Estimates, from a fitted model

fwiw the ML-estimated hardness of Al0.05Co0.95 is 1.6 GPa
What's the ML-estimated hardness of MoSb? It's 3.68 GPa.
Mn3N is described by an ML-estimated indentation hardness of 9.5 gigapascals.